BaAgTe2S4 [I-42m] by ML-r2SCAN+rVV10 => T_vis of a 10 nm film 53 %
Mg3CaSi2 [Cmmm] by ML-r2SCAN => T_vis of a 10 nm film 15 %
YPtSn4 [R-3m] by ML-r2SCAN => T_vis of a 10 nm film 17 %
Ge3Ni3Si2 [Pmmm] by ML-r2SCAN => T_vis of a 10 nm film 19 %
IrTa2InC [P4/mmm] by ML-r2SCAN => T_vis of a 10 nm film 22 %
Sr9Ga2Ag3Pd2Rh [R3] by ML-r2SCAN => T_vis of a 10 nm film 43 %
Y2MgZn2In3 [Cm] by ML-r2SCAN => T_vis of a 10 nm film 17 %
Mg4CuAu3 [P4/mmm] by ML-r2SCAN => T_vis of a 10 nm film 23 %
Co3Al9Si [P63/mmc] by ML-r2SCAN => T_vis of a 10 nm film 15 %
Sc5Rh [Cmmm] by ML-r2SCAN => T_vis of a 10 nm film 35 %
Ba4Sr6LaGe4Au4 [P3] by ML-r2SCAN => T_vis of a 10 nm film 34 %
LiZn26Bi [Fm-3c] by ML-r2SCAN => T_vis of a 10 nm film 9 %
Sr2Pt3Zn [P63/mmc] by ML-r2SCAN => T_vis of a 10 nm film 28 %
Y7RuN2 [Cmmm] by ML-r2SCAN => T_vis of a 10 nm film 36 %
Ca6Mg2Ir [Fm-3m] by ML-r2SCAN => T_vis of a 10 nm film 54 %
Fe20Cu16Ni3Pt [Pmmn] by ML-r2SCAN => T_vis of a 10 nm film 25 %
Hf8TaCuSi3Pd2 [P4/mcc] by ML-r2SCAN => T_vis of a 10 nm film 27 %
Ti5Ir4Al [P4/mmm] by ML-r2SCAN => T_vis of a 10 nm film 20 %
Zr3Pt3YIn2 [Amm2] by ML-r2SCAN => T_vis of a 10 nm film 19 %
Sc2Zn5Ga [Cmcm] by ML-r2SCAN => T_vis of a 10 nm film 30 %
Y2Pt4ZnSi3 [P-4m2] by ML-r2SCAN => T_vis of a 10 nm film 41 %
Y4MgAl [F-43m] by ML-r2SCAN => T_vis of a 10 nm film 27 %
SrCa3Cu [P21/m] by ML-r2SCAN => T_vis of a 10 nm film 61 %
Mg9Al5CuAg2 [Imm2] by ML-r2SCAN => T_vis of a 10 nm film 15 %